Formula	Symmetry	Method	Estimated volume deformation potential of the minimum direct band gap [eV]
rhombohedral Sc3O3Se	R-3	ML-r2SCAN meta-GGA	-1.61
Hf3Nb2Sn2O14	P21/m	ML-r2SCAN meta-GGA	3.43
monoclinic C4H3AgN2O	P21/c	ML-r2SCAN+rVV10	2.21
trigonal Ge12H10Cl3N2As	P312	ML-r2SCAN+rVV10	1.51